None of the values below was calculated or measured; each is a machine-learned estimate of what the named method would yield. Some random noise has been added.

Q: What is the ML-predicted r²SCAN segregation energy (final minus initial energy as the dopant leaves the semiconductor interior for the best interface site) for Sb occupying one Si site at the boundary between SiGe(100) and a film of Sr5Si3 (remark: an idealized interface)? A: about -1.4 eV.
Property: minimum segregation energy (interface minus semiconductor interior, at the most favourable site); system: Ti0.8B0.2O1.63N0.18 on SiGe(100) with vanadium at an interstitial site at the interface (remark: an idealized interface; a learned potential made the glass); ML-predicted r²SCAN value: about -2.2 eV.
For reference, the ML-predicted r²SCAN segregation energy per atom (most stable interface position minus a position inside the semiconductor) for one Cu atom in an interstitial position at the boundary between Si3Ge(001) and a film of Ga2O3 (remark: an idealized interface; a learned potential made the glass) is -0.82 eV.
For the interface segregation energy (referenced to the dopant inside the semiconductor, negative if the best interface site attracts it) of an extra Pd atom between lattice sites at the boundary between Si(111) and a film of TiGe2 (remark: an idealized interface), ML-predicted r²SCAN yields -1.51 eV.
The entry for P on a host lattice site located at the Ge(100)/RhGe boundary (remark: an idealized interface) records the ML-predicted r²SCAN dopant segregation energy as -1.6 eV.
For the segregation energy (minimum dopant energy over interface sites minus its energy within the semiconductor) of one As atom in place of a host Si atom placed at the ZrGe2-on-SiGe(100) interface (remark: an idealized interface), ML-predicted r²SCAN yields about -0.59 eV.
When one Zn atom in place of a host Si atom at the interface that Si(110) forms with Hf2Au (remark: an idealized interface) is treated with ML-predicted r²SCAN, the segregation energy (energy change on moving the dopant from inside the semiconductor to its most stable interface site) is about -1.3 eV.
Going by ML-predicted r²SCAN, the bulk-to-interface segregation energy for Bi on the Ge sublattice at an interface site in the Ti3Au/Ge(110) stack (remark: an idealized interface) should be about -1.6 eV.
Going by ML-predicted r²SCAN, the best-site segregation energy (interface minus semiconductor interior) for the W_i defect at an interface site in the NiGa/SiGe(110) stack (remark: an idealized interface) should be -2.8 eV.
For reference, the ML-predicted r²SCAN solute segregation energy (energy with the dopant at its preferred interface site less that with it in the semiconductor) for Mg on the Ge sublattice at the buried interface of Ni2Si (Co2Si type)-covered Ge(111) (remark: an idealized interface) is -2.6 eV.
In the ML-predicted r²SCAN description of a substitutional Zn atom at the Si(111) face beneath a layer of W (remark: an idealized interface), the interface segregation energy is -0.90 eV.
The ML-predicted r²SCAN result for the interfacial segregation energy (energy at the preferred interface site, taking the semiconductor interior as zero) of the Bi-on-Si substitution at the interface of HfNi2Si2 on Si(111) (remark: an idealized interface) is -1.5 eV.
The table lists the ML-predicted r²SCAN segregation energy per dopant atom for the AlO1.29N0.14/Si(100) heterointerface hosting interstitial Hf (remark: an idealized interface; a learned potential made the glass) as -0.90 eV.
For the interfacial segregation energy for the Na interstitial at the interface between Pt and Si(100) (remark: an idealized interface), the ML-predicted r²SCAN value is -1.4 eV.
The ML-predicted r²SCAN functional places the energy of segregation (dopant at the optimal interface site minus dopant in the semiconductor) for the Mn interstitial at the junction of Cu and Si(110) (remark: an idealized interface) at -1.5 eV.
Using ML-predicted r²SCAN, we find that the segregation energy (negative when the best interface site is more stable than a site inside the semiconductor) for a single Au interstitial sitting between the PtSi film and the Ge(110) surface (remark: an idealized interface) is -2.0 eV.
For an interstitial Co atom at the junction of In (body-centred tetragonal) and Ge(111) (remark: an idealized interface), the ML-predicted r²SCAN interfacial dopant segregation energy is about -1.9 eV.
As for an interstitial H atom at the interface that Ge(110) forms with Pt (fcc) (remark: an idealized interface), the segregation energy (negative when the best interface site is more stable than a site inside the semiconductor) with ML-predicted r²SCAN comes out at about -1.1 eV.
